Surrogate-model predictions for real and hypothetical materials (not calculations)

ML-r2SCAN+rVV10 run on Ir(001) bonded to VN(001) (rock salt structure) (remark: this method failed a lab check) finished: separation work = 3.1 J/m2
ML-HSE06 with spin–orbit coupling run on In0.5625Al0.4375P–Al0.0625Ga0.9375As0.4375Sb0.5625 heterointerface grown on InP(001) (remark: this method failed a lab check) finished: valence band discontinuity ΔEv (positive if higher in In0.5625Al0.4375P) = -1.0 eV